Surrogate-model predictions

{"formula": "monoclinic ZrO2", "case": "Be_Zr substitutional defect adjacent to La substituting for Zr", "xc": "surrogate HSE06", "binding energy for E_F pinned at the conduction band's bottom [eV]": 0.28}